Estimated by a model fitted to DFT

Calculations on Pt2Si(101)/NdCd(111) with estimated r2SCAN+rVV10 yield a work per unit area to separate the interface into two free surfaces of 3.04 J/m2.